# Properties predicted by machine learning for possibly hypothetical materials (not simulated directly)

Crystal & Space group & Method & Reflectance at 450 nm [%] \\
\hline
ZrCdCo2Cu3Ru4 & Pmn21 & ML-r2SCAN & 61 \\
hexagonal AuZn$_{3}$ & #187 & ML-r2SCAN & 74 \\